Estimates, from a fitted model

# ML-estimated band gap [electronvolts]; ML-estimated formation enthalpy [eV/atom]; ML-estimated volume per atom [Å³/atom]; ML-estimated Debye temperature [kelvins]
CoTi2(PO5)2 = 2.54 -2.69 11.50 546
Eu3Sm2K5Si3Se16 = 1.50 -1.52 28.6 176
Sr2CO4 = 6.16 -2.79 14.51 359
C2OB5 = 2.55 -0.64 7.64 1207
Sc2Ta0.9V2.1N7 = 1.04 -1.30 10.97 567
Ni3Fe2Li9N7 = 1.02 -0.47 10.30 511
cubic NiAl0.8Ga1.2O4 (Fd-3m) = 3.89 -2.37 9.81 602
Tm2Ba3P4S16 = 3.27 -1.37 24.6 242